Neural-network predictions for materials that may not exist

Crystal & Functional & Remark & Result \\
\hline
glassy 88.3HfO2·11.7Sc2O3 & ML-r2SCAN+rVV10 & a learned potential made the glass & E_form -3.76 eV/atom \\
junction between β-Al0.75In0.5Ga0.75O3 and β-Al0.25In0.5Ga1.25O3, strained to β-Al0.25Ga1.75O3 (010) & an ML model of a dielectric-dependent hybrid+SOC & this method failed a lab check & band offset VBM(first layer) − VBM(second layer) -0.09 eV \\